| formula | symmetry | system | method | remark | E_form (EF at midgap) [eV] |
|---|---|---|---|---|---|
| CdS2Zn | Pmc21 | Cd on the Zn site (Cd_Zn), growth conditions giving the lowest defect formation energy | ML-r2SCAN with HSE06 band edges | further charges may be stable | 0.03 |